Calculated results with some random noise added

formula  space group  case  theory  remark  result
ferroelectric orthorhombic HfO2  -  C-Ta pair (CO–TaHf)  approximate HSE06 hybrid DFT  the host may rearrange around C_O–Ta_Hf(+5)  (3+/5+) defect level above the top of the valence band 2.98 eV
m-ZrO2  -  Ca-La pair (CaZr–LaZr)  approximate HSE06 hybrid DFT  the host may rearrange around Ca_Zr–La_Zr(0); the host may rearrange around Ca_Zr–La_Zr(-1)  (1-/0) defect level above the top of the valence band 0.43 eV
monoclinic ordered Hf0.5Zr0.5O2  Pc  W-H pair (W_Hf–H_i), ordered mixed crystal  approximate HSE06 hybrid DFT  -  (2-/1-) defect level above the top of the valence band 4.84 eV
beta-Ga2O3  C2/m  C on O's site next to In on Ga's site  approximate HSE06 hybrid DFT  -  (2-/1-) defect level above the top of the valence band 4.17 eV
C-type Y2O3  -  O-O pair (O_i–O_i)  approximate HSE06 hybrid DFT  -  (1+/2+) defect level above the top of the valence band 0.68 eV
diamond cubic Si  -  Au-Fe pair (Au_Si–Fe_i)  approximate HSE06 hybrid DFT  -  (1-/0) defect level above the top of the valence band 0.86 eV
2H-WSe2  -  Cl-Re pair (ClSe–ReW)  approximate HSE06 hybrid DFT  -  (0/1+) defect level above the top of the valence band 1 eV
2H-MoS2  -  Nb-P pair (NbMo–PS)  approximate HSE06 hybrid DFT  -  (2-/1-) defect level above the top of the valence band 0.32 eV